Estimates, from a fitted model

For each compound: ML-estimated band gap [electron volts]; ML-estimated volume per atom [Å³/atom]; ML-estimated CTE [10⁻⁶/K]
Si0.78Ge0.22: 1.02 21 3.2
KErSrS3: 3.87 26 15.2
MnPb1.95Ba0.05O4: 1.66 14.9 14.6
Ga0.93Hg0.05Sb0.95Te0.07: 0.64 29 6.9
WCuOS3: 1.35 19.4 12.5
Eu2ZnGe2S6Pt: 2.03 22 10.2
K3Ce2CsTe5: 1.85 41 21.9
Ti0.98Ge0.02NiW0.028O3: 2.53 10.0 9.6
Mg2SrAs2: 1.69 25 13.7
Na0.5Ge0.8Sn0.2Sr1.75S4: 3.05 24 14.6
LiMgAs0.95N0.05: 1.41 19.3 15.8
AgCu2TiSe4: 1.28 23 10.3
Na(CoO3)2 (P42/mnm): 0.89 11.4 20.2
K1.42Rb0.58In3AgSe6: 1.76 30 18.9
Ti0.1V1.9O5: 2.06 13.1 13.3
CuCa2Si2Cl2O6: 3.09 14.9 10.1
Tl3Rb2Sb3S7: 1.94 29 24.0
Ge0.94Si0.06S2: 3.42 24 9.7
La0.88Y0.12H3: 2.03 11.0 14.9
NaIn0.7Fe0.3As2O7: 3.04 13.3 9.6
Ba8.46Sr0.54P4H2O20: 6.15 15.6 15.8
K3In10Sb3S21: 2.18 25 16.6
K3Pr3S8Sn: 2.60 27 17.4
Li1.8Na0.2GeTeO6: 4.57 10.9 14.8
MnSi5: 0.47 13.9 9.8
Sb2Br2O: 2.10 27 24.9
RbSmCdS3: 3.07 27 16.8
VZrK3Se2O10: 3.00 16.0 22.8
ZnNa4P2: 1.67 26 26.4
BaAg2Ge0.7Si0.3Se4: 1.64 26 14.6
KNa2Te0.9O0.1S6: 2.28 26 27.8
GaKS2: 3.65 25 19.8